Estimates for ideal, clean interfaces

With surrogate r2SCAN+rVV10, we obtain for trigonal CaI2(0001) with a tetragonal NbPd3(101) overlayer (remark: this method failed a lab check: work of separation) a W_sep of 0.59 J/m2. Calculations on P63/mmc Os(10-11) on P42/nmc HfO2(100) with surrogate r2SCAN+rVV10 (remark: this method failed a lab check: work of separation) yield a W_sep of 2.32 J/m2.